Formula, Symmetry, System, Method, Result
Ca4Gd2P2O11F2, Pbcm, at 300 K, ML-r2SCAN, isotopically pure lattice thermal conductivity 1.60 W/mK
MnZnBaF6, #1, at 300 K, ML-r2SCAN, isotopically pure lattice thermal conductivity 1.21 W/mK
BeZrN2, P3m1, at 300 K, ML-r2SCAN, isotopically pure lattice thermal conductivity 9.9 W/mK
Cd4Se3S, #215, temperature: 300, ML-r2SCAN, mean κ_lat at 300 K with no phonon–isotope scattering (r2SCAN phonon BTE) 6.9 W/mK
CuYTe2, #164, at 300 K, ML-r2SCAN, isotopically pure lattice thermal conductivity 2.54 W/mK
Bi3InSe6, R3m, at 300 K, ML-r²SCAN+rVV10, isotopically pure lattice thermal conductivity 1.07 W/mK
silicon telluride, #8, temperature: 300, ML-r²SCAN+rVV10, mean κ_lat at 300 K with no phonon–isotope scattering (r2SCAN phonon BTE) 0.67 W/mK
ScBi3O6, #36, at 300 K, ML-r2SCAN, isotopically pure lattice thermal conductivity 1.17 W/mK